Task: estimate the ML-r²SCAN result for orthorhombic Mn4In6SbRh4 in Cmcm.
Answer: plasma frequency 3.0 eV